Properties predicted by machine learning for possibly hypothetical materials:

* β-SiB3 (110)/rhombohedral Al2O3 (01-12) junction: ML-r2SCAN+rVV10 with HSE06 band edges valence band offset (SiB3 relative to Al2O3) 3.91 eV